The numbers that follow are not calculations or measurements: all are machine-learned estimates of what the specified method would give. Some random noise has been added.

Based on ML-estimated HSE06, the pair binding energy (neutral charge states, negative if unbound) for a single W interstitial directly beside interstitial Fe in cubic BN is estimated at about 2.3 eV.
Q: What is the ML-estimated HSE06 defect-pair binding energy (all species neutral, positive for attraction) for a pair of adjacent defects in litharge-type SnO comprising one Mo atom in an interstitial position and Sb occupying one Sn site? A: 1.5 eV.
The interfacial segregation energy (energy at the preferred interface site, taking the semiconductor interior as zero) for the Cu_i defect placed at the TaCr2-on-Si(111) interface (remark: an idealized interface), according to ML-estimated r2SCAN, is -1.61 eV.
In the ML-estimated r2SCAN+rVV10 description of an interface holding 12.6 B atoms per square nanometre between Pd(001) and corundum-type Al2O3(11-20) (remark: this method failed a lab check: a work of adhesion's change between two substrates), the relaxed separation energy per unit area is about 1.03 J/m2.
Checked the ML-estimated r2SCAN interface segregation energy for one As atom in place of a host Si atom at the interface between Er3Si5 and Si(110) (remark: an idealized interface) and got -2.0 eV.
For the impurity-modified work of separation of the Zn(0001)/Al-ended 211 MAX-type Ti2AlC(0001) stack with an amount of Cl equivalent to 0.44 ML between the layers (remark: not checked against measurements), ML-estimated r2SCAN yields 0.0 J/m2.
For the bulk-to-interface segregation energy of the Ta3Sn/Si(111) interface with the Ru_i defect (remark: an idealized interface), ML-estimated r2SCAN yields -2.53 eV.
The ML-estimated HSE06 prediction for the trapping energy (energy released when the neutral cluster binds one more neutral interstitial) of a complex of one vacancy and four C on adjoining lattice sites in germanium with interstitial Hf attached is 6.5 eV.
For a complex of Se substituting for F and Hf substituting for Ca at nearest-neighbour separation in fluorite CaF2 (remark: all defects neutral), we find the ML-estimated HSE06 defect-pair binding energy to be 5.8 eV.
